Estimates, from a fitted model

Columns: ML-estimated fundamental band gap [electronvolts]; ML-estimated Debye temperature Θ_D [K]; ML-estimated formation enthalpy [eV atom⁻¹]; ML-estimated mean atomic volume [Å³]
InTlP2S6 = 2.50 180 -0.49 23.8
Ga2MgSe0.02S3.98 = 3.45 320 -1.16 20.9
Sr0.98Ba0.02PS3 = 4.01 260 -1.37 23.8
LiS0.6IO2.4 = 4.49 210 -1.58 18.59
ZnSc2Se3.2O0.8 = 1.52 290 -1.91 20.7
Cd5B0.6Al2.4BrO9 = 3.15 330 -2.11 14.10
CuLuB5Te10 = 0.88 200 -0.19 24.7
FeSb2Se0.08Te0.92 = 0.33 230 -0.17 23.9
As0.92Cr0.08F5 = 4.05 200 -2.18 14.46
GaSb0.2As0.8 = 0.96 320 -0.36 23.8
RhYb3O6 = 3.16 380 -3.03 12.49
AgInZn4Se6 = 1.82 230 -0.70 24.1
RbCdGa3S6 = 3.23 240 -1.03 24.2
EuRbGeS4 = 1.74 200 -1.37 26.4
K0.2Rb0.8Y3SnSe7 = 1.78 210 -1.65 27.1
Rb1.94Ag0.06GeSe3 = 2.01 150 -0.98 33.7
Fe0.89W0.11Te2 = 0.23 280 -0.18 22.2
CrAlZnO4 = 3.61 650 -2.68 9.96
CoCs6Se4 = 1.98 120 -1.16 40.7
Ga0.2B0.8N = 5.50 1100 -1.13 7.88
Li2Cd0.85Be0.15SnS4 = 2.94 290 -1.00 22.1
MnSi2 = 0.62 730 -0.28 12.21
As14K14Nb2Si3Zn3 = 1.39 210 -0.58 28.7
FeCd2TaO6 [R3c] = 2.38 410 -2.06 11.77